1. Zr3Al/a-Al2O3 gate stack, with 2 O/nm² at the interface: ML-r²SCAN (remark: a learned potential made the glass) ideal work of separation with unrelaxed surfaces 2.9 J/m2
2. PdMg/a-Al2O3 gate stack: ML-r²SCAN (remark: a learned potential made the glass) ideal work of separation with unrelaxed surfaces 1.7 J/m2
3. crystalline W3AlN4/a-HfO2 gate stack: ML-r²SCAN (remark: a learned potential made the glass) ideal work of separation with unrelaxed surfaces 2.1 J/m2
4. AuHf/a-HfSiO4 gate stack: ML-r²SCAN (remark: a learned potential made the glass) ideal work of separation with unrelaxed surfaces 2.1 J/m2
5. IrTa/a-HfO2 gate stack, with 7 O/nm² at the interface: ML-r²SCAN (remark: a learned potential made the glass) ideal work of separation with unrelaxed surfaces 3.4 J/m2
6. ZnTa/a-SiO2 gate stack: ML-r²SCAN (remark: a learned potential made the glass) ideal work of separation with unrelaxed surfaces 0.5 J/m2
7. Zr3Cu/a-SiO2 gate stack: ML-r²SCAN (remark: a learned potential made the glass) ideal work of separation with unrelaxed surfaces 2.7 J/m2
8. crystalline Nb3WC4/a-ZrO2 gate stack: ML-r²SCAN (remark: a learned potential made the glass) ideal work of separation with unrelaxed surfaces 1.7 J/m2
9. crystalline W3TaN4/a-Al2O3 gate stack, with 4.5 O/nm² at the interface: ML-r²SCAN (remark: a learned potential made the glass) ideal work of separation with unrelaxed surfaces 3.5 J/m2
10. GaAu/a-Al2O3 gate stack, with 2 O/nm² at the interface: ML-r²SCAN (remark: a learned potential made the glass) ideal work of separation with unrelaxed surfaces 1.8 J/m2
11. crystalline AuMo/a-HfO2 gate stack: ML-r²SCAN (remark: a learned potential made the glass) ideal work of separation with unrelaxed surfaces 1.9 J/m2
12. crystalline Be/a-SiO2 gate stack: ML-r²SCAN (remark: a learned potential made the glass) ideal work of separation with unrelaxed surfaces 1.1 J/m2
13. Ni3Os/a-Al2O3 gate stack: ML-r²SCAN (remark: a learned potential made the glass) ideal work of separation with unrelaxed surfaces 1.6 J/m2
14. NTi on amorphous Al2O3 with 2 O/nm² between them: ML-r²SCAN (remark: a learned potential made the glass) ideal work of separation with unrelaxed surfaces 2.9 J/m2
15. Ru3Bi on amorphous ZrO2: ML-r²SCAN (remark: a learned potential made the glass) ideal work of separation with unrelaxed surfaces 0.2 J/m2
16. Y3Ba/a-SiO2 gate stack: ML-r²SCAN (remark: a learned potential made the glass) ideal work of separation with unrelaxed surfaces 3.1 J/m2
17. crystalline Hf3MoC4/a-ZrO2 gate stack: ML-r²SCAN (remark: a learned potential made the glass) ideal work of separation with unrelaxed surfaces 2.2 J/m2
18. GaW/a-Al2O3 gate stack: ML-r²SCAN (remark: a learned potential made the glass) ideal work of separation with unrelaxed surfaces 0.7 J/m2
19. crystalline IrTc/a-Al2O3 gate stack: ML-r²SCAN (remark: a learned potential made the glass) ideal work of separation with unrelaxed surfaces 1.8 J/m2
20. crystalline HfNbC2 on amorphous ZrO2 with 4.5 O/nm² between them: ML-r²SCAN (remark: a learned potential made the glass) ideal work of separation with unrelaxed surfaces 4.0 J/m2
21. Ti on amorphous SiO2: ML-r²SCAN (remark: a learned potential made the glass) ideal work of separation with unrelaxed surfaces 3.5 J/m2
22. Zn3Co/a-SiO2 gate stack: ML-r²SCAN (remark: a learned potential made the glass) ideal work of separation with unrelaxed surfaces 0.1 J/m2
23. crystalline Ta3WC4/a-HfO2 gate stack, with 2 O/nm² at the interface: ML-r²SCAN (remark: a learned potential made the glass) ideal work of separation with unrelaxed surfaces 3.7 J/m2
24. Be3Pb/a-SiO2 gate stack: ML-r²SCAN (remark: a learned potential made the glass) ideal work of separation with unrelaxed surfaces 0.6 J/m2